| Formula | Space group | Case | Method | Remark | Formation energy with Fermi level in mid gap [eV] |
|---|---|---|---|---|---|
| Cu$_2$HgIn$_2$S$_5$ | Cm, monoclinic | Mg replacing In, growth conditions most conducive to defect formation | ML-r²SCAN with HSE06 band edges | further charges may be stable | 0.23 |
| ScAlTeO$_6$ | P$\bar{3}$1c, trigonal | F replacing O, growth conditions most conducive to defect formation | ML-r²SCAN with HSE06 band edges | further charges may be stable | 0.92 |